ML-r2SCAN+rVV10 predicts that Os (0001) on top of delafossite-type PtCoO₂ (011̄2) (remark: this method failed a lab check) has a work of separation of 2.76 J/m².
ML-r2SCAN+rVV10 predicts that Ba (110) on top of rutile-type RuO₂ (110) (remark: this method failed a lab check) has a work of separation of 3.25 J/m².
ML-r2SCAN+rVV10 gives TiAl (101) on top of rock salt-type TiC (110) (remark: this method failed a lab check) a work of separation of 4.84 J/m².
ML-r2SCAN+rVV10 gives TiN (001) on top of CrB-type TaB (101) (remark: this method failed a lab check) a work of separation of 2.51 J/m².
ML-r2SCAN+rVV10 gives CoAl (110) on top of BaO-terminated cubic perovskite-type BaZrO₃ (001) (remark: this method failed a lab check) a work of separation of 0.85 J/m².
ML-r2SCAN+rVV10 predicts that Ag (111) on top of anti-CdI2-type Ta₂C (011̄1) (remark: this method failed a lab check) has a work of separation of 2.48 J/m².
ML-r2SCAN+rVV10 gives Pt₃Sn (111) on top of TiAl-terminated antiperovskite-type Ti₃AlN (111) (remark: this method failed a lab check) a work of separation of 4.80 J/m².
ML-r2SCAN+rVV10 predicts that Ir (111) on top of C40-type TaSi₂ (0001) (remark: this method failed a lab check) has a work of separation of 5.61 J/m².
ML-r2SCAN+rVV10 predicts that Ni (001) on top of antifluorite-type Na₂O (111) (remark: this method failed a lab check) has a work of separation of 0.64 J/m².
ML-r2SCAN+rVV10 predicts that RuAl(110) on Sb2O3(100) (valentinite structure) (remark: this method failed a lab check) has a work of separation of 0.82 J/m².
ML-r2SCAN+rVV10 gives Pd (111) on top of CrB-type VB (111) (remark: this method failed a lab check) a work of separation of 4.52 J/m².
ML-r2SCAN+rVV10 gives Pd (001) on top of orthorhombic perovskite-type NaTaO₃ (120) (remark: this method failed a lab check) a work of separation of 0.95 J/m².
ML-r2SCAN+rVV10 gives CoAl(110) on SrF2(110) (fluorite structure) (remark: this method failed a lab check) a work of separation of 0.48 J/m².
ML-r2SCAN+rVV10 gives Cu (111) on top of Sr-terminated orthorhombic perovskite-type SrHfO₃ (101) (remark: this method failed a lab check) a work of separation of 1.01 J/m².
ML-r2SCAN+rVV10 gives Cd (0001) on top of Zr-terminated orthorhombic perovskite-type CaZrO₃ (010) (remark: this method failed a lab check) a work of separation of 0.68 J/m².
ML-r2SCAN+rVV10 predicts that Mg (0001) on top of rock salt-type HfN (001) (remark: this method failed a lab check) has a work of separation of 1.50 J/m².
ML-r2SCAN+rVV10 gives In(101) on SrVO3(110) (cubic perovskite structure) (remark: this method failed a lab check) a work of separation of 0.62 J/m².
ML-r2SCAN+rVV10 predicts that Bi (0001) on top of calcite-type CaCO₃ (101̄4) (remark: this method failed a lab check) has a work of separation of 0.26 J/m².
ML-r2SCAN+rVV10 gives Pt (001) on top of Fe2P-type Pd₂Si (0001) (remark: this method failed a lab check) a work of separation of 3.79 J/m².
ML-r2SCAN+rVV10 predicts that Pt (111) on top of Ta-terminated TaN (101̄2) (tungsten carbide type) (remark: this method failed a lab check) has a work of separation of 5.33 J/m².
ML-r2SCAN+rVV10 gives Ni (001) on top of monazite-type LaPO₄ (001) (remark: this method failed a lab check) a work of separation of 1.07 J/m².
ML-r2SCAN+rVV10 gives Au (111) on top of anti-rutile-type Ti₂N (101) (remark: this method failed a lab check) a work of separation of 3.07 J/m².
ML-r2SCAN+rVV10 predicts that Ta (110) on top of rock salt-type BaO (110) (remark: this method failed a lab check) has a work of separation of 1.91 J/m².
ML-r2SCAN+rVV10 predicts that In(101) on YOF(0001) (rhombohedral oxyfluoride structure) (remark: this method failed a lab check) has a work of separation of 0.32 J/m².